Machine-learning estimates, not calculations

wurtzite GaN [P6₃mc, no. 186], carbon–calcium defect pair (C_Ga–Ca_Ga) | surrogate HSE06 | binding energy of the complex (energy cost of separating the pair) for Fermi level at the conduction band minimum 1.17 eV
monoclinic HfO₂, arsenic–calcium defect pair (As_O–Ca_Hf) | ML-HSE06 (remark: shallow levels aren't counted) | (2-/3-) triple acceptor level above the valence band 3.17 eV
4H-SiC, fluorine–sulfur defect pair (F_C–S_C) | ML-predicted HSE06 (remark: shallow levels aren't counted) | (0/-) acceptor level above the valence band 3.08 eV
α-Al₂O₃ [R-3c, no. 167], iron–carbon defect pair (Fe_Al–Cᵢ) | surrogate HSE06 | binding energy of the complex (energy cost of separating the pair) for Fermi level at the valence band maximum -1.52 eV
monoclinic ZrO₂ [P2₁/c, no. 14], tungsten–yttrium defect pair (W_Zr–Y_Zr) | ML-HSE06 | binding energy of the complex (energy cost of separating the pair) for neutral pair from neutral constituents 3.36 eV